Properties predicted by machine learning for real and hypothetical materials.

crystal; space group; system; functional; result
CaCo3Ir4; Pmmm; -; ML-DFT (r2SCAN); D_calc 14 g/cm³
Li₂VTi₃; Cmmm, No. 65; -; ML-DFT (r2SCAN); bulk modulus (K) 67 GPa
Ba₂AuBi; Pmma, No. 51; -; ML-hybrid DFT (HSE06); D_calc 7.6 g/cm³
ZnCu₆IrTl₂; C2/m, No. 12; -; ML-DFT (r2SCAN); ε1 at 633 nm -8
cadmium gallate; Fd3̄m, No. 227; at T = 300 K; ML-DFT (r2SCAN); heat-capacity-weighted anharmonic linewidth-to-frequency ratio in percent 1.9
Mg₅Ba; P4/mmm, No. 123; -; ML-DFT (r2SCAN); dielectric loss factor ε″ at 633 nm wavelength 16
K₉BrO₃F₂; Fdd2, No. 43; -; ML-r2SCAN+rVV10; vibrational free energy at 298 K -36 meV per atom
Cd₃Te₂Se; I4̄m2, No. 119; -; ML-hybrid DFT (HSE06); predicted direct band gap 1.4 eV